Learned estimates of DFT results for known or invented materials (not first-principles results):

compound	symmetry	system	theory	remark	result
Cu₃PS₄	I4̄2m, tetragonal	-	ML-r²SCAN	without LO-TO splitting	highest phonon wavenumber at q = 0 (without LO–TO splitting) 474 1/cm
AlₓGa₁₋ₓSb (x = 0.5625)/AlAs₁₋ₓSbₓ (x = 0.6875) heterostructure, coherently strained to (001)-oriented GaAs₀.₀₆₂₅Sb₀.₉₃₇₅	-	-	ML-HSE06 with spin–orbit coupling	this method failed a lab check	conduction band offset ΔEc (positive if lower in Al₀.₅₆₂₅Ga₀.₄₃₇₅Sb) -0.2 eV
SrSn₂V₄	P3m1, trigonal	-	ML-r²SCAN	-	G-modulus 35 GPa
amorphous TeO₂–Nb₂O₅ (94.2 mol% TeO₂, 5.8 mol% Nb₂O₅)	-	-	ML-r²SCAN	a learned potential made the glass	static dielectric constant 26
arsenic in molybdenum at 500 K	-	-	ML-r²SCAN	-	free energy of grain boundary segregation -1.3 eV
SnP₁₀	P1̄, triclinic	-	ML-r²SCAN+rVV10	-	predicted band gap Eg 1.0 eV
ScAg8	I4/mmm	-	ML-r²SCAN	-	formation energy per atom -0.1 eV atom⁻¹
ordered Cs₀.₇₅Li₀.₂₅Sn	Cmcm, orthorhombic	-	ML-r²SCAN	-	electronic contribution to the dielectric constant 7.9
Ti (0001)/ML α-In₂Se₃ (octahedral In down) junction	-	-	ML-r²SCAN+rVV10	-	rigid work of separation 6.5 J m-2
Ta4Ru	I4/m	-	ML-r²SCAN	-	formation energy per atom -0.2 eV atom⁻¹
(102) BaCa₃Se₃O surface	P2₁/m, monoclinic	-	ML-r²SCAN+rVV10	-	surface energy per unit area 0.6 J m-2
TiTe₂/ML BiOCl junction	-	-	ML-r²SCAN+rVV10	-	rigid work of separation 0.2 J m-2
Rb2Ag2PuS4	C2/m	neutral Pu vacancy, Pu-rich	ML-r²SCAN	-	formation enthalpy 7.6 eV
(201) RbSmSe₄ surface	P4/nbm, tetragonal	-	ML-r²SCAN+rVV10	4f levels left out	ionization potential (IP) 4.2 eV
Ba4Cu	Cmce	-	ML-r²SCAN	-	predicted band gap Eg 0.0 eV
YC₂ contact to CdZnTe₂ (110)	-	-	ML-r²SCAN	-	interfacial energy per unit area (γ_int) -0.3 J m-2